Values estimated by a neural network for real and hypothetical materials (not first-principles results):

Calculations on Sc4V2InNi2Ru3 [P4/mmm] with ML-r2SCAN yield a bulk modulus of 143 GPa.

With ML-r2SCAN, we obtain for Li<sub>3</sub>CuH<sub>4</sub> (lithium copper hydride) [Pmn2<sub>1</sub>] a hole mass of 1.12 m_e.

Calculations on GaCl<sub>3</sub>O<sub>12</sub> [R3c] with ML-r²SCANh yield an energy of formation of -0.27 eV per atom.

With ML-r2SCAN, we obtain for the Nb-Al-Zn-Ni compound NbAlZnNi<sub>3</sub> [P6<sub>3</sub>/mmc] a shear modulus of 85 GPa.

With ML-r2SCAN, we obtain for the Hf-Cu-Bi compound HfCuBi [Pmma] a resistivity at 300 K of 37.9 μΩ cm.

With ML-r²SCAN+rVV10, we obtain for orthorhombic SrSnO<sub>3</sub> (010) covered by orthorhombic Cr<sub>3</sub>C<sub>2</sub> (001) (remark: this method failed a lab check) a work of separation of 3.09 J/m².

With ML-r²SCAN with hybrid band edges, we obtain for a-Zr<sub>0.6</sub>La<sub>0.4</sub>O<sub>1.8</sub> in contact with GaN (remark: a learned potential made the glass; this method failed a lab check) an electron barrier of 1.61 eV.

With ML-r²SCAN+rVV10, we obtain for C<sub>16</sub>H<sub>15</sub>Br<sub>6</sub>Pu<sub>2</sub>W [P-1] an energy of formation of -0.32 eV per atom.